Crystal & Space group & Case & Theory & Result \\
\hline
O$_{17}$TiZn$_{15}$ & Pmm2 & - & ML-r2SCAN+rVV10 & isotopically pure average lattice thermal conductivity at 300 K (r2SCAN, BTE) 19.0 W/m·K \\
Ga$_{5}$HO$_{8}$ & P6$_{3}$mc & at T = 300 K & ML-r2SCAN & isotopically pure lattice thermal conductivity 6.8 W/m·K \\
Mo$_{2}$Ni$_{5}$O$_{14}$Zn & Pccm & at T = 300 K & ML-r2SCAN+U & isotopically pure lattice thermal conductivity 3.09 W/m·K \\
Ga$_{2}$LuS$_{6}$Y & R3c & - & ML-r2SCAN & isotopically pure average lattice thermal conductivity at 300 K (r2SCAN, BTE) 3.22 W/m·K \\
BSe$_{2}$Tl & R$\bar{3}$m & - & ML-r2SCAN+rVV10 & isotopically pure average lattice thermal conductivity at 300 K (r2SCAN, BTE) 0.65 W/m·K \\
Co$_{2}$GeIn$_{2}$O$_{8}$Rb$_{6}$ & P$\bar{1}$ & at T = 300 K & ML-r2SCAN+U & isotopically pure lattice thermal conductivity 0.78 W/m·K \\
Cs3Os(O2)4 & I-42m & - & ML-r2SCAN & isotopically pure average lattice thermal conductivity at 300 K (r2SCAN, BTE) 0.56 W/m·K \\
Ba$_{2}$HLuO$_{5}$Zr & I4mm & at T = 300 K & ML-r2SCAN & isotopically pure lattice thermal conductivity 3.3 W/m·K \\
AcAsS & Pnma & temperature: 300 & ML-r2SCAN+rVV10 & isotopically pure average lattice thermal conductivity at 300 K (r2SCAN, BTE) 4.7 W/m·K \\
Ga$_{3}$P$_{4}$Y & P$\bar{4}$3m & at T = 300 K & ML-r2SCAN & isotopically pure lattice thermal conductivity 11.9 W/m·K \\
NaSbSe$_{2}$ & P2$_{1}$/c & temperature: 300 & ML-r2SCAN+rVV10 & isotopically pure average lattice thermal conductivity at 300 K (r2SCAN, BTE) 0.93 W/m·K \\
MnGa2TeS3 & P4/mbm & at 300 K & ML-r2SCAN+rVV10 & isotopically pure lattice thermal conductivity 6.0 W/m·K \\